Compound  Symmetry  Functional  Remark  Result
GaGd₂InNiO₇  Fd3̄m, #227  ML-r²SCAN  without LO-TO splitting  highest Γ-point phonon frequency 669 cm-1
a-Ge₅₀Se₃₄As₁₆  -  ML-r²SCAN+D3  a learned potential made the glass  energy of formation -0.03 eV atom⁻¹
fcc Pd(111) on cubic CaSe(100)  -  ML-r²SCAN+rVV10 with HSE06 band edges  this method failed a lab check  ΦBn 1.21 eV
Mn2Pt2O7  Fd-3m  ML-r²SCAN+U  -  modulus of rigidity 91 GPa
Pt3Cu on amorphous Al2O3  -  ML-r²SCAN  a learned potential made the glass; this method failed a lab check  gate electrode EWF 5.16 eV
CuGeMgPd(111) slab  F4̄3m, #216  ML-r²SCAN  -  surface energy per unit area 0.91 J/m2
monoclinic Ga₂Se₃(010) deposited on cubic NaBr(100)  -  ML-r²SCAN+rVV10 with HSE06 band edges  -  valence-band offset (Ga₂Se₃ minus NaBr) 1.98 eV
Ga₁₃KTe₂₀  R3, #146  ML-r²SCAN+rVV10  -  modulus of rigidity 15.0 GPa
BaCu₂S₃Sr(110) slab  I4mm, #107  an ML model of the study of adsorption in HSE06 (starting from r²SCAN's structures)  -  CH₃ adsorption energy (HSE06) 1.58 eV
BP(001)–Ni₂P interface  -  ML-r²SCAN  -  interfacial energy σ 1.06 J/m2
amorphous Fe₇₂B₁₇Co₆Ni₅ alloy  -  ML-r²SCAN  a learned potential made the glass  mass per unit volume 7.53 g/cm3
a-Ge₆₁Zn₃₉  -  ML-r²SCAN  a learned potential made the glass  εs 21.6
ML MoS₂ contacted by Fe(110)  -  ML-r²SCAN+rVV10  -  work per unit area to rigidly separate the interface 1.63 J/m2
Te impurity in Al at T = 700 K  -  ML-r²SCAN  -  free energy of grain boundary segregation -1.08 eV
amorphous Si53N29H9O9 at 3.090 g/cm³  -  ML-r²SCAN+rVV10  a learned potential made the glass  formation energy E_f -0.66 eV atom⁻¹
CoCuMgO₄  Imma, #74  ML-r²SCAN+U  without LO-TO splitting  highest Γ-point phonon frequency 680 cm-1